{"compound": "FePdAl", "space_group": "Pmmm", "system": "(010) surface", "method": "ML-RPBE", "adsorption energy of O by RPBE [eV]": -0.33}
{"compound": "ordered Mg0.25Zn0.75(10-11) surface", "space_group": "P63/mmc", "method": "ML-RPBE", "adsorption energy of O by RPBE [eV]": -0.49}
{"compound": "Ca3In8Sn3As4(100) surface", "space_group": "P4/mmm", "method": "ML-DFT-r2SCAN", "adsorption energy of H by r2SCAN [eV]": -0.02}
{"compound": "Y2B3C2(010) surface", "space_group": "Cmmm", "method": "ML-RPBE", "adsorption energy of H by RPBE [eV]": -0.68}
{"compound": "Ta3B2(110) surface", "space_group": "P4/mbm", "method": "ML-RPBE", "adsorption energy of H by RPBE [eV]": -0.99}
{"compound": "MgWAl2(100) surface", "space_group": "Fm-3m", "method": "an ML model of the study of adsorption in HSE06+D4 (starting from r²SCAN's structures)", "adsorption energy of CO by HSE06+D4 [eV]": -1.91}
{"compound": "FeCo2Ni3(100) surface", "space_group": "P21/m", "method": "ML-DFT-r2SCAN", "adsorption energy of O by r2SCAN [eV]": -0.27}
{"compound": "ZnSc2SnN4(110) surface", "space_group": "Pmn21", "method": "an ML model of the study of adsorption in HSE06 (starting from r²SCAN's structures)", "adsorption energy of S by HSE06 [eV]": -0.56}
{"compound": "Ta3Al12Zn6Bi3O35(33-1) surface", "space_group": "Cc", "method": "ML-RPBE", "adsorption energy of N by RPBE [eV]": 0.69}
{"compound": "GaGe3As2", "space_group": "P63/mmc", "system": "(0001) surface", "method": "ML-RPBE", "adsorption energy of H by RPBE [eV]": 0.29}
{"compound": "Sr4HfFe2O10(130) surface", "space_group": "Cmcm", "method": "an ML model of the study of adsorption in HSE06+D4 (starting from r²SCAN+rVV10's structures)", "adsorption energy of CO by HSE06+D4 [eV]": -1.16}
{"compound": "AgScO2(001) surface", "space_group": "Pnma", "method": "ML-RPBE", "adsorption energy of S by RPBE [eV]": 0.43}
{"compound": "LaCuMnSe3(001) surface", "space_group": "P21/m", "method": "ML-DFT-r2SCAN", "adsorption energy of H by r2SCAN [eV]": 0.72}
{"compound": "ordered Ba0.5Ca0.5GaSn(11-22) surface", "space_group": "P63/mmc", "method": "ML-RPBE", "adsorption energy of H by RPBE [eV]": -0.18}
{"compound": "Sc8MgZr2(20-3) surface", "space_group": "C2/m", "method": "ML-DFT-r2SCAN", "adsorption energy of S by r2SCAN [eV]": -3.88}
{"compound": "RhIrAs(001) surface", "space_group": "P4/nmm", "method": "ML-RPBE", "adsorption energy of H by RPBE [eV]": -0.46}